Surrogate-model predictions for possibly hypothetical materials (not simulated directly)

ML-r²SCAN with HSE06 band edges run on La2WO6 (Pmn21), Cl on O's site (remark: further charges may be stable) finished: (0/+) donor level above the valence band = 3.5 eV
ML-r²SCAN+rVV10 run on rhenium(0001) in contact with B-terminated aluminium diboride-structured aluminum diboride (10−14) (remark: this method failed a lab check) finished: work of separation W_sep = 4.0 J/m2
ML-DFT-r2SCAN run on Cd3Ca2(PO4)3F (P63/m) finished: electron effective mass m* = 0.5 mₑ
ML-DFT-HSE06 run on MnCaSr2O6 (Pm) finished: predicted energy gap = 0.7 eV
ML-HSE06, on the structure from r²SCANh run on In2NiO4 (Pna21) finished: HSE06 electronic dielectric constant = 4.3
ML-r²SCAN+rVV10 run on bilayer ThTe2 (remark: this method failed a lab check) finished: ideal work of separation = 0.26 J/m2
an ML model of the study of a defect (r²SCAN, against HSE06's band edges) run on Al2Sr3P4 (C2/c), Al-site Mn (MnAl) (remark: further charges may be stable) finished: defect formation energy E_f (E_F at midgap, most favorable chemical potentials) = 0.3 eV
ML-r²SCAN+rVV10 with HSE06 band edges run on iron(110) in contact with thortveitite-structured scandium disilicate (110) finished: electron barrier height = 1.8 eV
ML-r²SCAN+rVV10 with HSE06 band edges run on InLu2As3 (Cc), As on Lu's site, in the growth that favours it most (remark: further charges may be stable) finished: formation energy for E_F in the middle of the band gap = 1.8 eV
ML-HSE06 + SOC run on In0.125Al0.6875Ga0.1875N/Al0.8125In0.1875N heterojunction on Al0.625Ga0.375N(0001) (remark: this method failed a lab check) finished: conduction band offset ΔE_c (positive if lower in In0.125Al0.6875Ga0.1875N) = -0.1 eV
ML-DFT-r2SCAN run on GaFeP (F-43m) finished: E_form = -0.1 eV per atom
an ML model of a dielectric-dependent hybrid + SOC run on β-Al1.25In0.5Ga0.25O3/β-Al0.5In0.25Ga1.25O3 heterojunction on β-Ga2O3(010) (remark: this method failed a lab check) finished: valence band offset ΔE_v (positive if lower in β-Al0.5In0.25Ga1.25O3) = -0.2 eV
ML-DFT-r2SCAN run on HfGaN2 (P63/mmc), (10-13) surface finished: E_vac − E_F = 3.7 eV
ML-DFT-r2SCAN run on GaSrLiO3 (Pna21) finished: rigidity modulus = 44 GPa
ML-r²SCAN+rVV10 with HSE06 band edges run on BiSiTe3 (P-31m), Te-site N (NTe) (remark: further charges may be stable) finished: acceptor ionization energy (-/0) = 0.0 eV
ML-DFT-r2SCAN run on solid solution of vanadium in aluminum at a temperature of 600 K finished: intergranular segregation free energy = -0.2 eV
ML-r²SCAN+rVV10 run on Ir2SnSe3S3 (Cc) finished: rigidity modulus = 54 GPa
ML-DFT-r2SCAN run on Rh7As (Fm-3m) finished: unscreened plasma frequency = 6.1 eV
ML-r²SCAN+rVV10 with HSE06 band edges run on Ti(0001) on SnO2(100) (rutile structure) finished: electron barrier height = -0.3 eV
ML-DFT-r2SCAN run on W (Pm-3n), dilute Cu solute finished: solution energy E_sol (elemental solute reference) = 1.2 eV
ML-DFT-r2SCAN run on Au16Ir7Tb6 (Fm-3m) finished: rigidity modulus = 41 GPa
ML-r²SCAN+U run on (311) ZnPb2O2Br2 surface (C2/m), from the bulk band edges finished: IP = 6.2 eV
ML-DFT-r2SCAN run on ZrK2Se3 (Cmc21) finished: effective hole mass = 1.2 mₑ
ML-DFT-r2SCAN run on Rh3Sn2InZr12 (P31m) finished: E_form = -0.5 eV per atom